1. Sr3YSn12 (space group P4/mmm): ML-r2SCAN plasma frequency 4.8 eV
2. Fe2Zn3Hf2Sr4N5 (space group Pmmm): ML-r2SCAN plasma frequency 2.5 eV
3. strontium tungsten manganese arsenide SrWMnAs2 (space group I-4m2): ML-r2SCAN plasma frequency 2.6 eV
4. CaCo2ZnGa4 intermetallic (space group R-3m): ML-r2SCAN plasma frequency 3.7 eV
5. FeCo3Al2 (space group P4/mmm): ML-r2SCAN plasma frequency 4.5 eV
6. thorium chromium carbide ThCr4C4 (space group I4/m): ML-r2SCAN plasma frequency 2.2 eV
7. La2Mn2Zn3 intermetallic (space group C2/m): ML-r2SCAN plasma frequency 2.3 eV
8. cobalt ruthenium copper silicide CoRuCuSi (space group F-43m): ML-r2SCAN plasma frequency 4.8 eV
9. Ti3Hg2 intermetallic (space group R-3m): ML-r2SCAN plasma energy in r2SCAN 2.8 eV
10. Mg5HfIn6 intermetallic (space group Immm): ML-r2SCAN plasma frequency 5.2 eV
11. La2Zn15Ga2 intermetallic (space group C2/m): ML-r2SCAN plasma frequency 4.2 eV
12. BaAu4Bi intermetallic (space group Amm2): ML-r2SCAN plasma frequency 3.7 eV